Machine-learning estimates for possibly hypothetical materials:

Calculations on TiBiO4 in I41md, #109 with ML-r2SCAN yield a rigidity modulus of 73 GPa.